Estimated by a model fitted to DFT

{"formula": "wurtzite gallium mononitride", "sg": "P63mc, No. 186", "case": "copper interstitial adjacent to the gallium self-interstitial (Cu_{i}–Ga_{i})", "xc": "estimated HSE06", "pair binding energy for Cu_{i}• + Ga_{i}• → (Cu_{i}–Ga_{i})•• (positive means attraction) [eV]": 0.75}
{"formula": "2H-tungsten(IV) selenide", "case": "potassium incorporated on the tungsten sublattice adjacent to an iron interstitial (K_{W}–Fe_{i})", "xc": "ML-estimated HSE06", "pair binding energy for K_{W}′ + Fe_{i}• → (K_{W}–Fe_{i})× (positive means attraction) [eV]": 1.66}